Output of a DFT surrogate for known or invented materials (not simulated directly).

## Ti₂SiSb₃ (P-4m2, #115)
ML-r2SCAN results
shear modulus: 70 GPa

## La0.5Bi0.5Al0.75Sc0.25O3/Ca0.5Pb0.5SnO3 on YInO3(001)
an ML model of a dielectric-dependent hybrid+SOC results
remark: this method failed a lab check
hole barrier from the first layer into the second: -0.40 eV

## Sr₃Sc₂O₅Te (P4/mmm, #123)
ML-r2SCAN results
static dielectric constant: 21.4

## ZnBe₃SiN₄ (P2₁/c, #14)
ML-r2SCAN results
static dielectric constant: 12.0

## lithium niobate (LiNbO₃) (Pbcn, #60)
ML-r2SCAN results
electronic permittivity: 4.54

## Sr12GaMo3S15 (I-4)
ML-r2SCAN results
hole mass: 7.8 m_e

## Re (0001)/Mg-terminated KMgF₃ (001)
ML-r2SCAN+rVV10 with HSE06 band edges results
electron barrier: 4.68 eV

## Ta₂BiS₆ (C2/m, #12)
ML-r2SCAN+rVV10 results
shear modulus: 21.8 GPa